Estimated by a model fitted to DFT

crystal, system, theory, fixed-charge binding energy for Y_Hf(0) + Li_i(+1) → Y_Hf–Li_i(+1) [eV]
monoclinic HfO2, Y on Hf's site next to interstitial Li, ML-HSE06, 0.13